crystal	functional	remark	unrelaxed work of adhesion [J/m2]
a-HfSiO4 covered by Hf3Al	ML-r²SCAN	a learned potential made the glass	2.54
largely disordered Al3Lu on amorphous ZrO2 with 7 O/nm² between them	ML-r²SCAN	a learned potential made the glass	3.63
a-HfO2 covered by largely disordered Ta3Mo	ML-r²SCAN	a learned potential made the glass	3.39
PtHf on amorphous Al2O3 with 2 O/nm² between them	ML-r²SCAN	a learned potential made the glass	3.36
IrSi on amorphous HfO2 with 7 O/nm² between them	ML-r²SCAN	a learned potential made the glass	3.30
a-ZrO2 covered by Al3V	ML-r²SCAN	a learned potential made the glass	1.94
a-HfSiO4 covered by crystalline Zr3Zn, with 4.5 O/nm² at the interface	ML-r²SCAN	a learned potential made the glass	2.38
a-Al2O3 covered by crystalline Ti3Os, with 7 O/nm² at the interface	ML-r²SCAN	a learned potential made the glass	2.90
a-SiO2 covered by HfGe	ML-r²SCAN	a learned potential made the glass	0.98
a-ZrO2 covered by crystalline Ni3Al	ML-r²SCAN	a learned potential made the glass	1.83
a-ZrO2 covered by largely disordered AlHf, with 2 O/nm² at the interface	ML-r²SCAN	a learned potential made the glass	3.76
largely disordered Pb3Ir on amorphous Al2O3 with 7 O/nm² between them	ML-r²SCAN	a learned potential made the glass	1.91
AgRu on amorphous SiO2	ML-r²SCAN	a learned potential made the glass	0.21
Bi3Ru on amorphous SiO2	ML-r²SCAN	a learned potential made the glass	0.04
a-SiO2 covered by IrNb	ML-r²SCAN	a learned potential made the glass	1.85
a-SiO2 covered by crystalline MoTaN2	ML-r²SCAN	a learned potential made the glass	0.70
a-HfO2 covered by crystalline IrRu	ML-r²SCAN	a learned potential made the glass	1.53
a-ZrO2 covered by CoW	ML-r²SCAN	a learned potential made the glass	2.94
a-HfO2 covered by largely disordered CrHf, with 2 O/nm² at the interface	ML-r²SCAN	a learned potential made the glass	3.99
a-Al2O3 covered by crystalline V3WN4	ML-r²SCAN	a learned potential made the glass	1.36
a-ZrO2 covered by Mn3Pd, with 7 O/nm² at the interface	ML-r²SCAN	a learned potential made the glass	2.68
crystalline Mo3AlC4 on amorphous HfO2 with 2 O/nm² between them	ML-r²SCAN	a learned potential made the glass	3.01
a-ZrO2 covered by Tl3Ir	ML-r²SCAN	a learned potential made the glass	0.33
a-Al2O3 covered by Lu	ML-r²SCAN	a learned potential made the glass	4.58
a-Al2O3 covered by BeNb	ML-r²SCAN	a learned potential made the glass	2.69
a-ZrO2 covered by LuPb, with 2 O/nm² at the interface	ML-r²SCAN	a learned potential made the glass	3.76
a-HfO2 covered by AlSr, with 4.5 O/nm² at the interface	ML-r²SCAN	a learned potential made the glass	2.75
a-HfO2 covered by BaCo	ML-r²SCAN	a learned potential made the glass	2.18
a-HfSiO4 covered by largely disordered BiTi, with 4.5 O/nm² at the interface	ML-r²SCAN	a learned potential made the glass	1.61
a-ZrO2 covered by largely disordered CrZr, with 7 O/nm² at the interface	ML-r²SCAN	a learned potential made the glass	3.55
a-Al2O3 covered by crystalline NbPt, with 7 O/nm² at the interface	ML-r²SCAN	a learned potential made the glass	2.51
a-SiO2 covered by CaMo	ML-r²SCAN	a learned potential made the glass	2.63